Estimated by a model fitted to DFT

1. HfO2 (Pca21), strontium substituting for hafnium next to tungsten in place of one hafnium atom: ML-predicted HSE06 (remark: shallow levels aren't counted) ε(+2/0) measured down from the conduction band edge 5.21 eV